Estimated by a model fitted to DFT

With ML-predicted r²SCAN+rVV10, we obtain for a P-6m2 ZrTe (10-10)/P6/mmm HfB2 (0001) stack a work per unit area to separate the interface into two free surfaces of 2.6 J/m².

With ML-predicted r²SCAN+rVV10, we obtain for P63/mmc Lu(10-10) on I4/mcm Ta5Ge3(110) a work per unit area to separate the interface into two free surfaces of 3.5 J/m².

Calculations on a Pm-3m YPt3 (100)/Pm-3m KZnF3 (110) stack with ML-predicted r²SCAN+rVV10 (remark: this method failed a lab check: work of separation) yield a work per unit area to separate the interface into two free surfaces of 1.3 J/m².

Calculations on a Fm-3m Co2FeAl (100)/Pnnm NiSb2 (010) stack with ML-predicted r²SCAN+rVV10 yield a work per unit area to separate the interface into two free surfaces of 2.8 J/m².

Calculations on Pnma PdGe(011) on P213 PtAl(111) with ML-predicted r²SCAN+rVV10 yield a work per unit area to separate the interface into two free surfaces of 2.9 J/m².

With ML-predicted r²SCAN+rVV10, we obtain for an Im-3m Cs (110)/Fd-3m ZrMo2 (110) stack a work per unit area to separate the interface into two free surfaces of 0.9 J/m².

Calculations on a Fm-3m Au (100)/R-3m B13C2 (01-12) stack with ML-predicted r²SCAN+rVV10 yield a work per unit area to separate the interface into two free surfaces of 2.8 J/m².

With ML-predicted r²SCAN+rVV10, we obtain for a Pm-3m LiTl (110)/I4/mcm Mo5Ge3 (101) stack a work per unit area to separate the interface into two free surfaces of 1.8 J/m².

Calculations on a Fm-3m ThGe (100)/Fm-3m Co (100) stack with ML-predicted r²SCAN+rVV10 yield a work per unit area to separate the interface into two free surfaces of 3.1 J/m².

Calculations on an I4/mmm MoSi2 (101)/Fd-3m HfW2 (110) stack with ML-predicted r²SCAN+rVV10 yield a work per unit area to separate the interface into two free surfaces of 5 J/m².

Calculations on Pm-3n Nb3Pt(100) on I4/mmm TiGa3(112) with ML-predicted r²SCAN+rVV10 yield a work per unit area to separate the interface into two free surfaces of 4.1 J/m².

Calculations on an I4/mcm Ni2B (211)/P42/mnm TiO2 (110) stack with ML-predicted r²SCAN+rVV10 (remark: this method failed a lab check: work of separation) yield a work per unit area to separate the interface into two free surfaces of 1.2 J/m².

With ML-predicted r²SCAN+rVV10, we obtain for an I4/mcm Zr2Si (001)/Fm-3m Al (111) stack a work per unit area to separate the interface into two free surfaces of 3.5 J/m².

With ML-predicted r²SCAN+rVV10, we obtain for P63/mmc Ru(0001) on I41md NbAs(001) a work per unit area to separate the interface into two free surfaces of 5.3 J/m².

Calculations on Im-3m Na(100) on Pnma Cr3C(001) with ML-predicted r²SCAN+rVV10 yield a work per unit area to separate the interface into two free surfaces of 1.3 J/m².

With ML-predicted r²SCAN+rVV10, we obtain for a R-3m Pt2Te3 (0001)/R-3m PtCoO2 (01-12) stack a work per unit area to separate the interface into two free surfaces of 0.8 J/m².